compound, space group, system, functional, remark, result
a-Ba0.5Ti0.34Si0.16Ox, -, -, ML-r2SCAN+rVV10, a learned potential made the glass, formation energy per atom -3.31 eV per atom
C11H9BrN2O2, P-1, -, ML-r2SCAN+rVV10, -, effective mass of a hole (m*_h) 7.5 mₑ
a-Si0.7La0.18Al0.12Ox, -, -, ML-r2SCAN, a learned potential made the glass, formation energy per atom -3.09 eV per atom
Cr(110) on YVO4(100) (zircon structure), -, -, ML-r2SCAN+rVV10 with HSE06 band edges, -, n-type barrier height 0.38 eV
AlLa7Pd2Sn5, Cmcm, -, ML-r2SCAN, -, electrical resistivity at 300 K 154 micro-ohm cm
Rb2PuTa3O12, R-3m, "neutral O vacancy, O-rich", ML-r2SCAN, -, ΔE_f 1.23 eV
amorphous Ti47N15Cu32Zr6, -, -, ML-r2SCAN, a learned potential made the glass, formation energy per atom -0.49 eV per atom
junction between InAlSb (6.25% In) and InAs on a (001) GaSb substrate, -, -, ML-HSE06 + spin-orbit coupling, this method failed a lab check, band offset CBM(InAs) − CBM(In0.0625Al0.9375Sb) -1.41 eV